Surrogate-model predictions

hexagonal cobalt(10-11) deposited on molybdenum diselenide (0001) by estimated r2SCAN+rVV10 (remark: this method failed a lab check: work of separation) => work of separation 1.13 J/m²
molybdenum(100) deposited on IrGe4(0001) by estimated r2SCAN+rVV10 => work of separation 4.15 J/m²
Zr3Te(110) deposited on molybdenum monocarbide (10-11) by estimated r2SCAN+rVV10 => work of separation 4.27 J/m²
Pnma ZrGe(001) on Pbam Pb3O4(110) by estimated r2SCAN+rVV10 (remark: this method failed a lab check: work of separation) => work of separation 1.74 J/m²
thorium dioxide (110) deposited on Bi2GeO5(100) by estimated r2SCAN+rVV10 => work of separation 1.22 J/m²
YGe3(010) deposited on vanadium dihydride (111) by estimated r2SCAN+rVV10 => work of separation 1.97 J/m²
molybdenum phosphide (10-10) deposited on platinum diselenide (0001) by estimated r2SCAN+rVV10 => work of separation 0.63 J/m²
bismuth metasilicate (110) deposited on magnesium cyanamide (01-12) by estimated r2SCAN+rVV10 => work of separation 0.72 J/m²
vanadium diboride (10-11) deposited on Y3Ge4(001) by estimated r2SCAN+rVV10 => work of separation 2.66 J/m²
FeAl6(100) deposited on tetragonal zirconia(100) by estimated r2SCAN+rVV10 (remark: this method failed a lab check: work of separation) => work of separation 1.96 J/m²
CuAl(001) deposited on copper cadmium germanium selenide (001) by estimated r2SCAN+rVV10 (remark: this method failed a lab check: work of separation) => work of separation 1.22 J/m²
thorium dioxide (110) deposited on calcium orthostannate (101) by estimated r2SCAN+rVV10 => work of separation 1.41 J/m²
Fm-3m BaO(100) on Pm-3m TlCl(100) by estimated r2SCAN+rVV10 => work of separation 0.36 J/m²
I4/mmm HfH2(101) on Pmc21 AlInN2(110) [wurtzite (10-10)] by estimated r2SCAN+rVV10 (remark: this method failed a lab check: work of separation) => work of separation 2.51 J/m²
titanium monosilicide (110) covered by scandium(0001) by estimated r2SCAN+rVV10 (remark: this method has passed no lab check, and failed one on pairs that react) => work of separation 2.91 J/m²
ditantalum silicide (211) deposited on hafnium pentatelluride (010) by estimated r2SCAN+rVV10 => work of separation 1.22 J/m²
lithium(100) deposited on rubidium chloride (100) by estimated r2SCAN+rVV10 (remark: this method failed a lab check: work of separation) => work of separation 0.21 J/m²
I4/mcm Pt3Ge(211) on P63/mmc Tm(10-10) by estimated r2SCAN+rVV10 => work of separation 4.64 J/m²
ZrIr3(111) deposited on PtAl(110) by estimated r2SCAN+rVV10 => work of separation 3.82 J/m²
I4/mcm Ta2B(001) on Pm-3m TlBr(110) by estimated r2SCAN+rVV10 (remark: this method failed a lab check: work of separation) => work of separation 1.29 J/m²
rubidium chloride (110) deposited on neodymium scandate (100) by estimated r2SCAN+rVV10 => work of separation 0.55 J/m²
molybdenum phosphide (0001) deposited on silicon disulfide (100) by estimated r2SCAN+rVV10 (remark: this method failed a lab check: work of separation) => work of separation 2.41 J/m²
PtGeSe(010) deposited on CuRhO2(01-12) by estimated r2SCAN+rVV10 => work of separation 1.28 J/m²
trinickel diselenide (10-11) deposited on zinc antimonate (100) by estimated r2SCAN+rVV10 (remark: this method failed a lab check: work of separation) => work of separation 0.73 J/m²